- Mg$_{7}$SiN$_{6}$ (No. 14): ML-r2SCAN electron mass (along c) 0.29 m_e
- Tl$_{3}$RbCs$_{8}$P$_{8}$Cl$_{36}$ (No. 84): ML-r2SCAN+rVV10 electron mass (along c) 1.76 m_e
- Ta$_{3}$SeCl$_{3}$Br$_{4}$ (No. 156): ML-r2SCAN+rVV10 electron mass (along c) 1.65 m_e
- Pb$_{2}$GeCl$_{6}$ (No. 162): ML-r2SCAN+rVV10 electron mass (along c) 1.04 m_e
- PHS$_{2}$ (No. 33): ML-r2SCAN+rVV10 electron mass (along c) 1.37 m_e
- MnSnO4 (I41md): ML-r2SCAN+U electron mass (along c) 1.12 m_e
- ZrPdO3 (R3c): ML-r2SCAN+U electron mass (along c) 2.01 m_e
- TlAlTeBr$_{2}$O (No. 29): ML-r2SCAN+rVV10 electron mass (along c) 0.92 m_e
- actinium iodide (AcI$_{3}$) (No. 194): ML-r2SCAN+rVV10 electron mass (along c) 0.57 m_e
- TaNaOCl$_{4}$ (No. 2): ML-r2SCAN+rVV10 electron mass (along c) 1.77 m_e
- AlCs$_{15}$As$_{3}$S$_{12}$Cl$_{8}$ (No. 14): ML-r2SCAN+rVV10 electron mass (along c) 8.7 m_e
- La$_{2}$LiCsO$_{4}$ (No. 63): ML-r2SCAN electron mass (along c) 1.42 m_e
- KCsSbF$_{5}$ (No. 63): ML-r2SCAN electron mass (along c) 1.08 m_e
- BiSbS$_{3}$ (No. 160): ML-r2SCAN+U electron mass (along c) 0.81 m_e
- Pb5Ti6SnO18 (C2/m): ML-r2SCAN electron mass (along c) 1.91 m_e
- Sr2Al2Fe2SiGeO12 (P-1): ML-r2SCAN electron mass (along c) 27.0 m_e